| formula | symmetry | theory | static dielectric constant κ |
|---|---|---|---|
| CoHf₂LiNpO₈ | P1̄ | ML-r²SCAN+U and HSE06 | 17 |
| BF₆Nb | R3̄m | ML-r²SCAN+U and HSE06 | 4.1 |
| Ca₂H₆Ru | Cm | ML-r²SCAN | 12 |
| GaS₂Tl | I4/mcm | ML-r²SCAN+rVV10 | 31 |